{"compound": "GaF3 (01-12) [R-3c] deposited on Cu2HgSiS4 (110) [Pmn21]", "method": "ML-r2SCAN+rVV10", "remark": "this method failed a lab check", "ideal work of separation (W_sep) [J m⁻²]": 0.37}
{"compound": "BiNiO3", "space_group": "P21/c", "system": "(010) surface", "method": "ML-RPBE", "adsorption energy of atomic hydrogen at the GGA-RPBE level [eV]": -1.57}
{"compound": "Zr2SiSbTe2 in bilayer form", "method": "ML-r2SCAN+rVV10", "remark": "this method failed a lab check", "work of adhesion (Wad) [J m⁻²]": 0.431}
{"compound": "Ni (nickel)", "space_group": "Fm-3m, #225", "system": "dilute In impurity", "method": "ML-r2SCAN", "enthalpy of solution from the pure element [eV]": 0.38}
{"compound": "La6In2CO", "space_group": "Fm-3m", "method": "ML-r2SCAN", "E_form [eV atom⁻¹]": -1.04}
{"compound": "a-As25Te30Se36S9 (at.%)", "method": "ML-HSE06", "remark": "a learned potential made the glass", "estimated bandgap energy with band tails omitted [eV]": 1.71}
{"compound": "Ba2Mg12Si7", "space_group": "P-6, #174", "system": "pair of Mg_Si and Si_Mg antisite defects, charge: 0", "method": "ML-r2SCAN", "energy cost of swapping two nearby atoms [eV]": 1.88}
{"compound": "Ho4Fe2InGe4", "space_group": "P-3m1", "method": "ML-r2SCAN", "remark": "4f levels left out", "estimated E_gap [eV]": 0.00}